In place of calculations or measurements, all entries below give a machine-learned model's estimate of what the named method would yield. Some random noise has been added.

The ML-HSE06 number for the defect-pair binding energy of a complex of Fe occupying one Mo site and H occupying one Se site at nearest-neighbour separation in monolayer MoSe2 (remark: all defects neutral) is 1.4 eV.
In the case of Ru(0001) on BaO-ended BaSnO3(001) (cubic perovskite structure) with B at 0.59 monolayer coverage where the two meet (remark: not checked against measurements), the work of adhesion (energy per area to part the interface into relaxed surfaces, leaving the impurity where the energy is lower) from ML-r2SCAN is 2.05 J/m².
The work of adhesion (energy per area to part the interface into relaxed surfaces, leaving the impurity where the energy is lower) obtained with ML-r2SCAN+rVV10 for corundum-type Al2O3(11-20) covered first with 5.6 atoms/nm² of B and then with Ta(110) (remark: this method failed a lab check: a work of adhesion's change between two substrates) is about 2.24 J/m2.
The ML-HSE06 prediction for the binding energy (neutral pair relative to its separate neutral parts, positive if bound) of the nearest-neighbour configuration of a vacancy on the N sublattice and the Mo_i defect in AlN is 3.7 eV.
The table lists the ML-HSE06 neutral binding energy (referenced to the two isolated neutral defects, positive if pairing is favoured) for GeO2 (P42/mnm) containing interstitial Cl and the F_O substitutional defect as nearest neighbours as 2.4 eV.
For an interstitial Hf atom at the boundary between Si(001) and a film of amorphous Al0.6Ti0.4O1.7 (remark: an idealized interface; a learned potential made the glass), we find the ML-r2SCAN best-site segregation energy (interface minus semiconductor interior) to be about -3.0 eV.
For an extra Na atom on the monolayer with an added Mo atom on top of the layer as its nearest neighbour in monolayer WSe2, we find the ML-HSE06 pair binding energy (energy of the isolated neutral defects minus that of the neutral pair) to be about 2.15 eV.
We report the ML-HSE06 association energy (energy released on pairing, with all species neutral) for the nearest-neighbour pair of vanadium occupying one Ge site and Na on the Ge sublattice in SiGe as 1.56 eV.
For the minimum segregation energy (interface minus semiconductor interior, at the most favourable site) for a single Ru interstitial at the Si(001) face beneath a layer of amorphous Ta0.7La0.3O2.2 (remark: an idealized interface; a learned potential made the glass), the ML-r2SCAN value is -0.4 eV.
We consider the ReSi/Si(111) heterointerface hosting a single Li interstitial (remark: an idealized interface), for which the ML-r2SCAN segregation energy (minimum dopant energy over interface sites minus its energy within the semiconductor) is about -0.8 eV.
